Machine-learning estimates, not calculations

| Formula | Theory | Remark | Work of separation [J/m²] |
|---|---|---|---|
| CoGe(100) on top of HfSi₂(010) | ML-r2SCAN+rVV10 | - | 3.8 |
| I4/mcm Cr5B3(001) on P63/mcm Zr5Al3C(10-10) | ML-r2SCAN+rVV10 | - | 4.6 |
| Ca₂ZnN₂(001) on top of CaMoO₄(001) | ML-r2SCAN+rVV10 | - | 1 |
| Ni₃S₂(101̄1) on top of orthorhombic perovskite BaTiO₃(100) | ML-r2SCAN+rVV10 | this method failed a lab check: work of separation | 1.3 |
| ScRh₃(111) on top of Ir(100) | ML-r2SCAN+rVV10 | - | 5.2 |
| PtSi(011) on top of FeF₂(101) | ML-r2SCAN+rVV10 | this method failed a lab check: work of separation | 1.2 |
| Ga₂Se₃(010) on top of Mg₂Ge(110) | ML-r2SCAN+rVV10 | - | 1 |
| CuAlSe₂(110) on top of cubic ZnS(110) | ML-r2SCAN+rVV10 | - | 1.3 |
| Nb₃Se₄(112̄0) on top of LuPd(100) | ML-r2SCAN+rVV10 | - | 2 |
| P6422 TaSi2(0001) on C2/c Bi2Se3O10(100) | ML-r2SCAN+rVV10 | this method failed a lab check: work of separation | 2.4 |
| RuO₂(110) on top of ScNiSb(100) | ML-r2SCAN+rVV10 | this method failed a lab check: work of separation | 2.7 |
| InSbS₃(001) on top of KI(110) | ML-r2SCAN+rVV10 | - | 0.3 |